Estimated by a model fitted to DFT

Q: What does ML-estimated r²SCAN+rVV10 give for cubic YbHg(111) on top of cubic PrB6(111)?
A: The interfacial work of separation is 1.6 J/m².

Task: estimate the ML-estimated r²SCAN+rVV10 result for Pnma YScO3(100) on Pnma MoO3(100).
Answer: interfacial work of separation 0.56 J/m²

Q: What does ML-estimated r²SCAN+rVV10 give for tetragonal Ta5Si3(101) on top of rhombohedral IrF3(01-12) (remark: this method failed a lab check: work of separation)?
A: The interfacial work of separation is 3.32 J/m².

Q: What does ML-estimated r²SCAN+rVV10 give for cubic CuS2(110) on top of rhombohedral BiFeO3(11-20) (remark: this method failed a lab check: work of separation)?
A: The interfacial work of separation is 1.14 J/m².

Q: What does ML-estimated r²SCAN+rVV10 give for monoclinic MoO2(010) on top of hexagonal Hf(0001)?
A: The interfacial work of separation is 4.26 J/m².

Q: What does ML-estimated r²SCAN+rVV10 give for monoclinic XeF4(10-2) on top of orthorhombic LaFeO3(100)?
A: The interfacial work of separation is 2.2 J/m².

Task: estimate the ML-estimated r²SCAN+rVV10 result for cubic LaNi2(100) on top of hexagonal AlTi4N3(0001).
Answer: interfacial work of separation 3.72 J/m²

Q: What does ML-estimated r²SCAN+rVV10 give for cubic PdGa(100) on top of orthorhombic CdUO4(010) (remark: this method failed a lab check: work of separation)?
A: The interfacial work of separation is 0.98 J/m².

Q: What does ML-estimated r²SCAN+rVV10 give for cubic HoMg(100) on top of orthorhombic TiSi(001)?
A: The interfacial work of separation is 2.73 J/m².

Q: What does ML-estimated r²SCAN+rVV10 give for cubic TiRe(100) on top of rhombohedral KLaS2(10-11) (remark: this method failed a lab check: work of separation)?
A: The interfacial work of separation is 1.55 J/m².

Q: What does ML-estimated r²SCAN+rVV10 give for cubic ZnTe(111)A on top of hexagonal CdS(0001)A?
A: The interfacial work of separation is 1.32 J/m².

Q: What does ML-estimated r²SCAN+rVV10 give for tetragonal Sn(100) on top of cubic Pd(111)?
A: The interfacial work of separation is 3.23 J/m².